1. NaCeS2 (R-3m, no. 166): ML-DFT-HSE06 high-frequency dielectric constant ε∞ 4.47